Estimates from a network trained on simulations for real and hypothetical materials.

melt-quenched amorphous Zr15.2Zn14.1Sn5.7Ti3O62 was studied in ML-r2SCAN+rVV10 (remark: a learned potential made the glass), where its density equals 5.61 g/cm³.

Within ML-r2SCAN+U+rVV10, a (10-1) slab of La12Cu15TcO31 (P2/c) is found to have an ionization energy of 3.96 eV.

Within ML-r2SCAN meta-GGA, the (110) surface of KCaF3 (Pm-3m) is found to have a surface energy of 0.55 J/m2.

non-crystalline Si$_{0.87}$P$_{0.07}$Al$_{0.06}$O$_{2.005}$ was studied in ML-r2SCAN with HSE06's shift (remark: a learned potential made the glass; this method failed a lab check), where its predicted Tauc gap equals 7.73 eV.

amorphous Ga8Si5Se81Te6 was studied in an ML model of a learned potential, where its density equals 4.18 g/cm³.

Within an ML model of the study of adsorption in HSE06 (starting from r2SCAN's structures), a (0001) slab of V4Ag3Se6Cu8 (P-3) is found to have an adsorption energy of N by HSE06 of 2.17 eV.

Bi2BeSeO6 (R3) was studied in ML-r2SCAN+U, where its mean electron mass equals 0.86 m_e.

MoMn2 (Fd-3m) was studied in ML-r2SCAN meta-GGA, where its energy of formation equals 0.14 eV/atom.

Within ML-r2SCAN meta-GGA, Na5GaGe2 (P21/m) is found to have a predicted band gap of 0.26 eV.

Within ML-r2SCAN+rVV10 with HSE06 band edges, Pnma Na2S5(110) on I-42d ZnSnP2(110) is found to have a valence offset (film less substrate) of -0.77 eV.

Si2B7P7 (P21/c) was studied in ML-r2SCAN and r2SCAN+rVV10, where its static permittivity equals 10.0.

Na2BiSbS4 (C2) was studied in ML-r2SCAN+rVV10, where its mean electron mass equals 0.33 m_e.

Within ML-GW (G0W0 from r2SCAN), RbBiTe2 (R-3m) is found to have a predicted band gap of 1.64 eV.

Within ML-r2SCAN+rVV10, Rb3SiNiTe3Au (Cm) is found to have a shear modulus of 9.2 GPa.

Within ML-r2SCAN meta-GGA, Ta3Mo on amorphous ZrO2 with 4.5 O/nm² between them (remark: a learned potential made the glass) is found to have a unrelaxed work of separation of 3.55 J/m².

Within ML-r2SCAN meta-GGA, CaMgAg2Al2 (P-3m1) is found to have a predicted band gap of 0.00 eV.

CsCdCl3 (P63cm) was studied in ML-r2SCAN+U, where its predicted band gap equals 4.30 eV.

amorphous Ti64As36 oxide was studied in an ML model of a learned potential, where its density equals 3.98 g/cm³.

A P_{As} center in IrAsS (P213) was studied in an ML model of the study of a defect (r2SCAN+rVV10, against HSE06's band edges) (remark: further charges may be stable), where its defect's formation energy in mid-gap, under the growth that favours it equals 0.16 eV.

SrPd2(100) (Fd-3m)/Sr4As2O(001) (I4/mmm) was studied in ML-r2SCAN+rVV10 with HSE06 band edges (remark: this method failed a lab check), where its electron barrier equals 0.47 eV.

melt-quenched amorphous GeTeSe (atomic ratio Ge:Te:Se = 44:19:37) was studied in ML-r2SCAN+rVV10 (remark: a learned potential made the glass), where its density equals 4.92 g/cm³.

Within ML-r2SCAN meta-GGA, MgGaAsTe (Pca21) is found to have a mean electron mass of 0.135 m_e.

Within ML-r2SCAN meta-GGA, amorphous SiO2/HfO2 with an oxide layer of 75% P and 25% Ca (remark: a learned potential made the glass; this method failed a lab check; the HfO2 is largely crystalline) is found to have a threshold shift of -0.546 V.

Within ML-r2SCAN+rVV10, Ca2PdS4 (Fddd) is found to have a shear modulus of 19.1 GPa.

A (110) slab of NH4SrCl3 (Pmc21) was studied in ML-r2SCAN meta-GGA, where its ionization energy equals 7.24 eV.

Within ML-r2SCAN meta-GGA, La9Al7Co14 (Pnma) is found to have a predicted band gap of 0.00 eV.

SrZn4Te5 (P3m1) was studied in ML-HSEsol, where its electronic permittivity equals 6.83.

AlP(001) contacted by RhSb was studied in ML-r2SCAN meta-GGA, where its interface energy equals 0.87 J/m².

Al4As2Se3 (Cm) was studied in ML-r2SCAN+rVV10, where its predicted band gap equals 1.80 eV.

TaN(100) (Fm-3m)/KSnAs(10-10) (P63mc) was studied in ML-r2SCAN+rVV10 with HSE06 band edges (remark: this method failed a lab check), where its electron barrier equals 0.86 eV.

Nb3Ir (Pbcm) was studied in ML-r2SCAN meta-GGA, where its plasma frequency equals 3.63 eV.

A neutral V_{Co} center in Ti2CoPbO6 (R-3) (Co-rich) was studied in ML-r2SCAN+U, where its defect formation energy equals 3.59 eV.